Neural-network predictions for materials that may not exist.

* In0.5Al0.125Ga0.375As/In0.75Al0.25As0.4375P0.5625 interface, (001) orientation, at the in-plane lattice constant of InP: ML-HSE06 + spin-orbit coupling (remark: this method failed a lab check) CBO (second layer relative to the first layer) 0.31 eV
* Ru3As2 [P-4m2]: ML-r2SCAN+rVV10, from the Fermi surface average unscreened plasma frequency 3.48 eV
* SrZnMnF6 [P312], (2-1-14) facet: ML-r2SCAN+U specific surface energy 0.55 J/m²
* a-GeHfOx (Ge:Hf = 83:17): ML-r2SCAN+rVV10 (remark: a learned potential made the glass) density (d) 4.53 g/cc